formula & symmetry & method & predicted electronic band gap [eV] \\
\hline
Zr3In7Ir3Pd3 & Fmm2 & ML-PBEsol & 0.0 \\